Predictions of a model fitted to DFT (not simulated directly)

crystalline Hf3TiC4 on an amorphous HfO2 substrate / ML-DFT (r2SCAN) (remark: a learned potential made the glass) / W_sep (unrelaxed) 1.95 J m-2
crystalline Ti3Be on amorphous Al2O3 with 4.5 O/nm² between them / ML-DFT (r2SCAN) (remark: a learned potential made the glass) / W_sep (unrelaxed) 2.98 J m-2
MoZn on an amorphous HfO2 substrate / ML-DFT (r2SCAN) (remark: a learned potential made the glass) / W_sep (unrelaxed) 1.24 J m-2
Zr3Cd on an amorphous ZrO2 substrate / ML-DFT (r2SCAN) (remark: a learned potential made the glass) / W_sep (unrelaxed) 3.32 J m-2
AuCa on an amorphous Al2O3 substrate, with 4.5 O/nm² at the interface / ML-DFT (r2SCAN) (remark: a learned potential made the glass) / W_sep (unrelaxed) 2.55 J m-2
crystalline V3ZrN4 on an amorphous ZrO2 substrate / ML-DFT (r2SCAN) (remark: a learned potential made the glass) / W_sep (unrelaxed) 2.11 J m-2
CaTi on amorphous ZrO2 with 4.5 O/nm² between them / ML-DFT (r2SCAN) (remark: a learned potential made the glass) / W_sep (unrelaxed) 3.83 J m-2
crystalline Au3Cu on an amorphous Al2O3 substrate, with 7 O/nm² at the interface / ML-DFT (r2SCAN) (remark: a learned potential made the glass) / W_sep (unrelaxed) 2.17 J m-2